Values estimated by a neural network:

[ML-r2SCAN] PbSr3S4 in #166, at a temperature of 300 K: monoisotopic lattice thermal conductivity = 2.11 W/m·K
[ML-r2SCAN] ordered Ba0.2Sr0.8O in #12, at a temperature of 300 K: monoisotopic lattice thermal conductivity = 4.1 W/m·K
[ML-r2SCAN] MoEr2Ho6Na3Rb3O18 in #2: κL (avg., isotopically pure, 300 K, r2SCAN-BTE) = 2.85 W/m·K
[ML-r2SCAN+U] Ta12ScBi3O36 in #8, at a temperature of 300 K: monoisotopic lattice thermal conductivity = 1.69 W/m·K
[ML-r2SCAN+rVV10] GaAl2CuSe4 in #121: κL (avg., isotopically pure, 300 K, r2SCAN-BTE) = 9.6 W/m·K
[ML-r2SCAN+U] SrAlNbO4F2 in #14, at a temperature of 300 K: monoisotopic lattice thermal conductivity = 2.39 W/m·K
[ML-r2SCAN+rVV10] AgFrCl2 in #63: κL (avg., isotopically pure, 300 K, r2SCAN-BTE) = 0.51 W/m·K
[ML-r2SCAN+rVV10] NpLa2BaCs2S9 in #2, at a temperature of 300 K: monoisotopic lattice thermal conductivity = 1.09 W/m·K
[ML-r2SCAN] PrIrO3 in #182: κL (avg., isotopically pure, 300 K, r2SCAN-BTE) = 9.9 W/m·K
[ML-r2SCAN] Ga2GeO in #122: κL (avg., isotopically pure, 300 K, r2SCAN-BTE) = 6.5 W/m·K
[ML-r2SCAN+U] FeLi3F6 in #33, at a temperature of 300 K: monoisotopic lattice thermal conductivity = 1.86 W/m·K
[ML-r2SCAN+rVV10] BaCa3Se4 in P4/mmm, at 300 K: monoisotopic lattice thermal conductivity = 4.7 W/m·K
[ML-r2SCAN] Ra2P2TeO9 in P-1, at 300 K: monoisotopic lattice thermal conductivity = 1.13 W/m·K
[ML-r2SCAN] AlNa5KAs3 in #14, temperature: 300: κL (avg., isotopically pure, 300 K, r2SCAN-BTE) = 0.67 W/m·K
[ML-r2SCAN+rVV10] ordered InSb0.5P0.5 in #115, at a temperature of 300 K: monoisotopic lattice thermal conductivity = 13.5 W/m·K
[ML-r2SCAN] Sc4SrRaO8 in #15, at a temperature of 300 K: monoisotopic lattice thermal conductivity = 3.8 W/m·K
[ML-r2SCAN] ZrGe2O6 in #14, temperature: 300: κL (avg., isotopically pure, 300 K, r2SCAN-BTE) = 5.9 W/m·K
[ML-r2SCAN+U] NiCdHf2O6 in #14, at a temperature of 300 K: monoisotopic lattice thermal conductivity = 3.7 W/m·K
[ML-r2SCAN+rVV10] In4CdP4O in #143: κL (avg., isotopically pure, 300 K, r2SCAN-BTE) = 9.8 W/m·K
[ML-r2SCAN] LiSbP2O7 in #5: κL (avg., isotopically pure, 300 K, r2SCAN-BTE) = 1.33 W/m·K
[ML-r2SCAN] Er3O2F5 in #62, at a temperature of 300 K: monoisotopic lattice thermal conductivity = 2.56 W/m·K
[ML-r2SCAN] Sr2HfZrN4 in P4mm, at 300 K: monoisotopic lattice thermal conductivity = 5.3 W/m·K
[ML-r2SCAN+rVV10] ZnCaBaAsP in #36, at a temperature of 300 K: monoisotopic lattice thermal conductivity = 2.40 W/m·K
[ML-r2SCAN+rVV10] Li8Al8Te3SeO12 in P-3: κL (avg., isotopically pure, 300 K, r2SCAN-BTE) = 7.2 W/m·K